Cs2HgInBi2 (Ibam) / ML-r2SCAN+rVV10 / interband contribution to ε2 at 3 eV 13.7
Ac₆GaNi (No. 12) / ML-r²SCAN / interband contribution to ε2 at 3 eV 9.8
MnRh₂ (No. 123) / ML-r²SCAN / interband contribution to ε2 at 3 eV 17.9
Ag₃S₈Sc₃ (No. 166) / ML-r²SCAN / interband contribution to ε2 at 3 eV 2.74
PtNi3Sn2 (Ibam) / ML-r²SCAN / interband contribution to ε2 at 3 eV 11.4
NbPd4Ag (F-43m) / ML-r²SCAN / interband contribution to ε2 at 3 eV 18.3
Ga₃Y₂Zn (No. 166) / ML-r²SCAN / interband contribution to ε2 at 3 eV 16.5
In₂LaMg₂ (No. 47) / ML-r²SCAN / interband contribution to ε2 at 3 eV 11.9